Machine-learning estimates, not calculations

estimated r2SCAN+rVV10 predicts that R-3c LaAlO3(10-14) on I41/a CaMoO4(001) has a work of separation (WoS) of 1.02 J m-2.
estimated r2SCAN+rVV10 gives P63/mcm Hf5Si3(0001) on Fm-3m Pt(100) a work of separation (WoS) of 6.39 J m-2.
estimated r2SCAN+rVV10 predicts that a CrB-type TaB(001)/monoclinic Y₂GeO₅(201̄) stack (remark: this method failed a lab check: work of separation) has a work of separation (WoS) of 2.01 J m-2.
estimated r2SCAN+rVV10 gives P4/nmm LaSF(101) on P4/nmm AgLaOS(001) a work of separation (WoS) of 0.93 J m-2.